Machine-learning estimates, not calculations

orthorhombic ZrO2(100)/trigonal CaSb2O6(10-12) interface | ML-estimated r2SCAN+rVV10 | work of separation: 2.11 J/m²